Surrogate-model predictions

Formula, Space group, System, Functional, Binding energy of the complex for Lu_{Ga}⁰ + Mg_{Ga}⁰ ⇌ (Lu_{Ga}-Mg_{Ga})⁰ (> 0 is attractive) [eV]
β-Ga2O3, C2/m, Lu on Ga's site next to Mg on Ga's site, ML-estimated HSE, 0.1